Surrogate-model predictions

orthorhombic PtSi(011)/monoclinic NbSb2(001) junction / ML-predicted r²SCAN+rVV10 / interface separation energy 2.68 J m-2
hexagonal LaGa2(0001)/tetragonal FeNi(101) junction / ML-predicted r²SCAN+rVV10 / interface separation energy 3.36 J m-2
P42/mnm TaO2(101) on Cmcm Fe3Al2Si4(021) / ML-predicted r²SCAN+rVV10 / interface separation energy 2.35 J m-2
Al3Sc(111) on TiO2(001) (anatase structure) / ML-predicted r²SCAN+rVV10 (remark: this method failed a lab check: a work of adhesion's change between two substrates) / work of interfacial separation per unit area 1.57 J m-2
I4/mmm NbGa3(101) on I4/mmm NbPd3(001) / ML-predicted r²SCAN+rVV10 / interface separation energy 3.76 J m-2
tetragonal TiAlN2(001) [rock salt (100)]/tetragonal Zr3Te(100) junction / ML-predicted r²SCAN+rVV10 / interface separation energy 2.37 J m-2
Im-3m W(110) on Pnma Nb2C(011) / ML-predicted r²SCAN+rVV10 / interface separation energy 3.77 J m-2
P63/mcm Zr5Si3(10-10) on P63/mmc MoSe2(0001) / ML-predicted r²SCAN+rVV10 (remark: this method failed a lab check: work of separation) / interface separation energy 1.61 J m-2
orthorhombic HfSi(001)/trigonal Co2AlSi2(0001) junction / ML-predicted r²SCAN+rVV10 / interface separation energy 3.6 J m-2
face-centered cubic Al(110)/hexagonal Ho(10-10) junction / ML-predicted r²SCAN+rVV10 / interface separation energy 2.68 J m-2
cubic Ir(111)/orthorhombic YGe3(010) junction / ML-predicted r²SCAN+rVV10 / interface separation energy 4.16 J m-2
Pm-3m MgAu(110) on P4/mmm CuAu(101) / ML-predicted r²SCAN+rVV10 / interface separation energy 2.29 J m-2
I4/mmm TiAl3(101) on Pm-3n Mo3Ge(110) / ML-predicted r²SCAN+rVV10 / interface separation energy 4.66 J m-2
β-ThCl4(101)/olivine-type BeAl2O4(100) junction / ML-predicted r²SCAN+rVV10 / interface separation energy 0.9 J m-2
hexagonal Sr(10-11)/tetragonal Ta2Ni(110) junction / ML-predicted r²SCAN+rVV10 / interface separation energy 2.29 J m-2
orthorhombic BaBr2(001)/orthorhombic ScAlN2(010) [wurtzite (10-10)] junction / ML-predicted r²SCAN+rVV10 / interface separation energy 0.97 J m-2